Estimates, from a fitted model

ML-estimated c lattice parameter [ångströms]:
tetragonal YbAu<sub>4.6</sub>Al<sub>8</sub>Si<sub>0.4</sub> (P4/mmm) | 10.79
tetragonal Sr<sub>2</sub>Ru<sub>0.1</sub>Fe<sub>0.9</sub>O<sub>4</sub> (I4/mmm) | 13.62
hexagonal CoO<sub>9</sub>Sb<sub>2</sub>Zn<sub>3</sub> (P6<sub>3</sub>mc) | 10.54
MnPb(BO3)2 (R-3) | 13.65
hexagonal InK<sub>6</sub>Na<sub>3</sub>Sb<sub>4</sub> (P6<sub>3</sub>/mmc) | 12.48
Ag0.48Ge0.52 (P63/mmc) | 7.80
tetragonal CoF<sub>6</sub>MgNa (P4<sub>2</sub>/mnm) | 8.71
trigonal Na<sub>2</sub>SnF<sub>6</sub> (sodium hexafluorostannate) (P321) | 6.07